Estimated by a model fitted to DFT

{"compound": "monoclinic hafnium dioxide", "system": "manganese at an interstitial site adjacent to beryllium at an interstitial site", "method": "ML-predicted HSE06 hybrid DFT", "remark": "shallow levels aren't counted", "(+4/+3) charge transition level above the VBM [eV]": 2.15}
{"compound": "ordered zinc-blende SiGe", "space_group": "F-43m, #216", "system": "diffusion of interstitial cobalt, +1 charge state", "method": "surrogate HSE06 hybrid DFT", "migration barrier [eV]": 0.62}
{"compound": "4H-SiC", "space_group": "P63mc", "system": "Al on C's site next to interstitial Fe", "method": "surrogate HSE06 hybrid DFT", "E_bind (> 0 is attractive) for neutral pair from neutral constituents [eV]": 1.87}
{"compound": "α-quartz germanium oxide", "space_group": "P3_121, #152", "system": "substitutional titanium impurity at the germanium site adjacent to a substitutional carbon impurity at the oxygen site", "method": "ML-HSE06 hybrid DFT", "E_bind (> 0 is attractive) for (C_{O}-Ti_{Ge})[0] formed from C_{O}[0] + Ti_{Ge}[0] [eV]": -0.44}
{"compound": "c-indium sesquioxide", "system": "substitutional tungsten impurity at the indium site adjacent to a substitutional beryllium impurity at the indium site", "method": "surrogate HSE06 hybrid DFT", "E_bind (> 0 is attractive) for neutral pair from neutral constituents [eV]": 2.91}
{"compound": "hafnium zirconate (HfZrO4)", "space_group": "Pc, #7", "system": "beryllium at an interstitial site adjacent to a substitutional lanthanum impurity at the hafnium site, ordered alloy phase", "method": "ML-HSE06 hybrid DFT", "E_bind (> 0 is attractive) for EF at the CBM [eV]": 0.26}
{"compound": "monoclinic ZrO2", "space_group": "P21/c", "system": "Ge on Zr's site next to Si on Zr's site", "method": "estimated HSE06 hybrid DFT", "remark": "shallow levels aren't counted", "(−2/−3) charge transition level above the VBM [eV]": 5.18}
{"compound": "A-lanthanum(III) oxide", "system": "substitutional sulfur impurity at the oxygen site adjacent to a substitutional manganese impurity at the lanthanum site", "method": "ML-predicted HSE06 hybrid DFT", "E_bind (> 0 is attractive) for neutral pair from neutral constituents [eV]": 1.29}